At the ML-r2SCAN level, a dilute La solute in Mn [I-43m] shows a heat of solution from its element of 1.44 eV.